These calculated values have been blurred a little, so none is exact

Within approximate HSE06, the In<sub>Ga</sub>–Be<sub>i</sub> center in hexagonal gallium(III) nitride is found to have a binding energy (positive if they attract) (Fermi level at the valence band's top) of 0.55 eV.
The B<sub>Si</sub>–P<sub>C</sub> center in 4H-carborundum was studied in approximate HSE06 (remark: B_Si–P_C(0) can rearrange into a lower defect), where its binding energy (positive if they attract) (between neutral defects) equals 4.5 eV.